Machine-learning estimates, not calculations

Within ML-HSE06, one Ta atom in place of a host Hf atom in the first coordination shell of Ag at a site normally held by Zr in HfZrO4 [Pc] (an ordered alloy) is found to have a pair binding energy at total charge +1 of 0.25 eV.
A nearest-neighbor pair of magnesium in place of one gallium atom and copper at a gallium site in zinc-blende GaAs was studied in surrogate HSE06, where its reaction energy gain for Cu_Ga(-1) + Mg_Ga(-1) → Cu_Ga–Mg_Ga(-2) equals -0.18 eV.
An empty Hf lattice site in the first coordination shell of P substituting for Hf in monoclinic HfO2 [P21/c] was studied in ML-estimated HSE06, where its binding energy associated with P_Hf(-1) + v_Hf(-4) → P_Hf–v_Hf(-5) equals 0.36 eV.
Within ML-HSE06, Cl on O's site next to Nb on Ga's site in monoclinic Ga2O3 is found to have a binding energy at E_F = the host's own trapped hole's level of -1 eV.
Cl on N's site next to interstitial Li in wurtzite GaN [P63mc] was studied in ML-predicted HSE06, where its binding energy associated with Cl_N(+2) + Li_i(+1) → Cl_N–Li_i(+3) equals -0.85 eV.
Within estimated HSE06, Be on the Sr site next to a Fe_Ti substitution in tetragonal SrTiO3 is found to have a fixed-charge binding energy (q = +3) of 0.35 eV.
The Ti_Al substitutional defect immediately neighbouring P on the Al sublattice in α-Al2O3 was studied in estimated HSE06, where its binding energy (positive if they attract) (P_Al(+2) + Ti_Al(0) → P_Al–Ti_Al(+2)) equals 0.21 eV.
Sn substituting for Ge next to an O interstitial in zinc-blende SiGe (an ordered alloy) was studied in estimated HSE06, where its binding energy for all-neutral constituents equals 0.02 eV.
Mo substituting for In immediately neighbouring a single Ca atom replacing In in bixbyite In2O3 was studied in estimated HSE06, where its binding energy, neutral complex from neutral partners equals 2.67 eV.
Ag on Si's site next to Al on Si's site in 3C-SiC was studied in estimated HSE06, where its neutral-state association energy equals 0.47 eV.
C on As's site next to interstitial Cr in B3 AlAs was studied in ML-predicted HSE06, where its binding energy (positive if they attract) (C_As(-1) + Cr_i(+1) → C_As–Cr_i(0)) equals 0.67 eV.
The nearest-neighbour configuration of an interstitial Be atom and Ge substituting for Si in β-Si3N4 was studied in estimated HSE06, where its association energy for Ge_Si(0) + Be_i(0) → Ge_Si–Be_i(0) equals 1.53 eV.
Within ML-predicted HSE06, Sb on Si's site next to interstitial Mn in Si-I is found to have a binding energy for E_F pinned at mid-gap of -0.22 eV.
Within ML-HSE06, Be on La's site next to Ga on La's site in hexagonal La2O3 is found to have a binding energy of the pair in charge state +1 of 0.61 eV.
Within estimated HSE06, a nearest-neighbor pair of Hf in place of one Zn atom and a F_O substitution in wurtzite ZnO is found to have a neutral complex dissociation energy of -0.76 eV.
The nearest-neighbour configuration of Si on the Zn sublattice and Li occupying one Zn site in InGaZnO4 [P2/m] (an ordered alloy) was studied in ML-predicted HSE06, where its binding energy evaluated at the conduction band's bottom equals 0.87 eV.
The As_Ge-K_Ge complex in rutile GeO2 was studied in surrogate HSE06, where its binding energy (positive if they attract) (As_Ge(+1) + K_Ge(-3) → As_Ge–K_Ge(-2)) equals 1.44 eV.
Within ML-estimated HSE06, the Ti_Sc-N_i pair in bixbyite Sc2O3 is found to have a reaction energy gain for Ti_Sc(+1) + N_i(+2) → Ti_Sc–N_i(+3) of -0.2 eV.
Within surrogate HSE06, an extra, interstitial C atom next to a C_i interstitial in α-quartz SiO2 [P3221] is found to have a binding energy (positive if they attract) (C_i(-1) + C_i(0) → C_i–C_i(-1)) of 3.51 eV.
Cl on Te's site next to P on Te's site in zinc-blende CdTe was studied in ML-predicted HSE06, where its neutral-state association energy equals 1.88 eV.
Within ML-predicted HSE06, the Mg_Zr-Ni_Zr pair in monoclinic ZrO2 is found to have a binding energy (positive if they attract) (Fermi level at the host's own trapped hole's level) of -0.01 eV.
Within ML-predicted HSE06, Si substituting for Ga beside substitutional F on the P sublattice in zinc-blende GaP [F-43m] is found to have a binding energy at E_F = the valence band's top of -0.52 eV.
Within ML-HSE06, Ca on the Y sublattice next to the Fe_i defect in cubic Y2O3 [Ia-3] is found to have a binding energy of the pair in charge state +2 of 1.3 eV.
Ge in place of one In atom paired with a Se atom occupying a P site in cubic InP [F-43m] was studied in ML-HSE06, where its binding energy, neutral complex from neutral partners equals -0.37 eV.
Within ML-predicted HSE06, the nearest-neighbour configuration of an extra H atom between lattice sites and one C atom in an interstitial position in rock-salt MgO is found to have a binding energy (attraction positive) for C_i(-2) + H_i(-1) → C_i–H_i(-3) of 0.07 eV.
Within ML-HSE06, copper replacing a titanium atom paired with fluorine at an oxygen site in rutile TiO2 [P42/mnm] is found to have a defect-pair binding energy for Cu_Ti(-3) + F_O(+1) → Cu_Ti–F_O(-2) of 0.36 eV.
Within surrogate HSE06, the Sr_Ga-V_As pair in CuAu-I ordered InGaAs2 [P-4m2] (an ordered alloy) is found to have a pair binding energy for a Fermi level at mid-gap of 1.03 eV.
A P_S substitution paired with a Se atom occupying a S site in 2H-MoS2 [P63/mmc] was studied in ML-HSE06, where its binding energy (positive if they attract) (P_S(-1) + Se_S(0) → P_S–Se_S(-1)) equals -0.04 eV.
Within estimated HSE06, Nb substituting for W and substitutional Re on the W site on neighbouring sites in 2H-WS2 is found to have a fixed-charge binding energy (q = 0) of 0.43 eV.
Within ML-predicted HSE06, Sr replacing a La atom paired with Ta on the Al site in rhombohedral LaAlO3 [R-3c] is found to have a binding energy of the neutral pair of 4.94 eV.